{"compound": "amorphous SiO2/HfO2 with an oxide layer of 75% Tc and 25% Pa", "method": "ML-r2SCAN", "remark": "a learned potential made the glass; this method failed a lab check; the HfO2 is largely crystalline", "shift in threshold voltage [V]": -0.216}
{"compound": "GaAsSb (Sb content 81.25%)–aluminum arsenide heterointerface, pseudomorphic on GaAs(001)", "method": "ML-HSE06 with spin–orbit coupling", "remark": "this method failed a lab check", "valence band offset ΔEv (positive if lower in AlAs) [eV]": 1.60}
{"compound": "rhombohedral MgTeO3·6H2O", "space_group": "No. 146", "method": "ML-r2SCAN+rVV10", "remark": "without LO-TO splitting", "highest-frequency Γ mode without LO–TO splitting [1/cm]": 3477}
{"compound": "a-Mo85Zr11N4", "method": "ML-r2SCAN", "remark": "a learned potential made the glass; the modulus is about 15% above a fully relaxed glass's", "Young modulus [GPa]": 151}